Surrogate-model predictions

With surrogate DFT-HSE06, we obtain for a Nb_{Hf}-Ti_{Hf} pair in monoclinic HfO2 an E_bind (energy released on pairing) for neutral defects of 0.35 eV.
With estimated DFT-HSE06, we obtain for a F_{i}-Mn_{i} pair in molybdenite (MoS2) (P63/mmc, no. 194) an E_bind (energy released on pairing) for E_F at the VBM of 0.91 eV.
Calculations on a Zn_{In}-Cr_{i} pair in bixbyite In2O3 with ML-estimated DFT-HSE06 yield an E_bind (energy released on pairing) for E_F at midgap of 2.04 eV.
Calculations on a vacancy of O next to a vacancy of Zr in monoclinic ZrO2 (P21/c) with estimated DFT-HSE06 yield an E_bind (energy released on pairing) for V_{O}^{+} + V_{Zr}^{4-} -> (V_{O}-V_{Zr})^{3-} of 1.76 eV.
With ML-DFT-HSE06, we obtain for a B_{C}-F_{i} pair in 4H-SiC (P63mc, no. 186) an E_bind (energy released on pairing) for neutral defects of 3.18 eV.
With estimated DFT-HSE06, we obtain for a W_{Ga}-K_{i} pair in zinc blende GaP (F-43m, no. 216) an E_bind (energy released on pairing) for W_{Ga}^{0} + K_{i}^{+} -> (W_{Ga}-K_{i})^{+} of 0.22 eV.
With ML-estimated DFT-HSE06, we obtain for Al on Zn's site next to Ga on O's site in wurtzite ZnO (P63mc) an E_bind (energy released on pairing) for Al_{Zn}^{+} + Ga_{O}^{+} -> (Al_{Zn}-Ga_{O})^{2+} of -0.5 eV.
With ML-DFT-HSE06, we obtain for Ag on Si's site next to Ta on Hf's site in HfSiO4 (I41/amd) an E_bind (energy released on pairing) for Ag_{Si}^{0} + Ta_{Hf}^{+} -> (Ag_{Si}-Ta_{Hf})^{+} of 0.5 eV.